Surrogate-model predictions

[ML-estimated r²SCAN+rVV10] tetragonal WSi2(110) with a cubic ZrB12(111) overlayer: work of separation = 4.09 J/m²
[ML-estimated r²SCAN+rVV10] monoclinic BaBiO3(010) with an orthorhombic LaAsTe(001) overlayer: work of separation = 1.77 J/m²
[ML-estimated r²SCAN+rVV10] orthorhombic Co2Si(001) with a fcc Au(110) overlayer: work of separation = 2.83 J/m²
[ML-estimated r²SCAN+rVV10] cubic Ba3SnO(110) with a ZrSi2-type HfGe2(001) overlayer: work of separation = 1.09 J/m²
[ML-estimated r²SCAN+rVV10] P6/mmm HfB2(11-20) on Cmc21 Ca3Ti2O7(110) (remark: this method failed a lab check: work of separation): work of separation = 2.46 J/m²
[ML-estimated r²SCAN+rVV10] Fd-3m LiGa(111) on Im-3m Mo(110): work of separation = 2.75 J/m²
[ML-estimated r²SCAN+rVV10] fcc Al(100) with a hexagonal Re(10-10) overlayer: work of separation = 4.36 J/m²
[ML-estimated r²SCAN+rVV10] cubic Si(100) with a cubic Ge(100) overlayer: work of separation = 2.53 J/m²
[ML-estimated r²SCAN+rVV10] cubic InSb(100) with a cubic Li3Sb(100) overlayer: work of separation = 1.49 J/m²
[ML-estimated r²SCAN+rVV10] film of Ni(001) on N-ended antiperovskite-type Ti3AlN(111) (remark: this method has passed no lab check, and failed one on pairs that react): work of separation = 4.06 J/m²
[ML-estimated r²SCAN+rVV10] cubic InSb(100) with a β-WP2(010) overlayer (remark: this method failed a lab check: work of separation): work of separation = 0.89 J/m²
[ML-estimated r²SCAN+rVV10] P-6m2 MoP(10-10) on Fd-3m C(111) (remark: this method failed a lab check: work of separation): work of separation = 4.66 J/m²
[ML-estimated r²SCAN+rVV10] Fddd SrN6(011) on Pnnm CaCl2(010): work of separation = 0.64 J/m²
[ML-estimated r²SCAN+rVV10] wurtz-stannite Cu2MgSiS4(010) with a cubic BP(110) overlayer: work of separation = 0.62 J/m²
[ML-estimated r²SCAN+rVV10] cubic NaF(100) with a cubic ZrC(100) overlayer (remark: this method failed a lab check: work of separation): work of separation = 1.32 J/m²
[ML-estimated r²SCAN+rVV10] tetragonal AgLaOS(001) with a WC-type MoP(10-11) overlayer (remark: this method failed a lab check: work of separation): work of separation = 1.92 J/m²
[ML-estimated r²SCAN+rVV10] Fm-3m BaO(100) on C2/m As2Te3(001): work of separation = 0.56 J/m²
[ML-estimated r²SCAN+rVV10] P63/mmc Sm(0001) on P63/mmc PdTe(10-10): work of separation = 2.63 J/m²
[ML-estimated r²SCAN+rVV10] film of Al(001) on ZrO2(111) (baddeleyite type) (remark: this method failed a lab check: a work of adhesion's change between two substrates): work of separation = 1.07 J/m²
[ML-estimated r²SCAN+rVV10] matlockite-type PbBrF(001) with a hexagonal Ru(0001) overlayer (remark: this method failed a lab check: work of separation): work of separation = 0.64 J/m²
[ML-estimated r²SCAN+rVV10] Fm-3m ZrN(100) on Pnma TlF3(010) (remark: this method failed a lab check: work of separation): work of separation = 5.77 J/m²
[ML-estimated r²SCAN+rVV10] tetragonal SnF4(001) with a rhombohedral PtTe(0001) overlayer (remark: this method failed a lab check: work of separation): work of separation = 0.19 J/m²
[ML-estimated r²SCAN+rVV10] cubic Mg2Sn(110) with a cubic La(111) overlayer (remark: this method failed a lab check: work of separation): work of separation = 1.64 J/m²
[ML-estimated r²SCAN+rVV10] cubic TiW(100) [bcc (100)] with a trigonal Co2AlSi2(11-20) overlayer: work of separation = 3.8 J/m²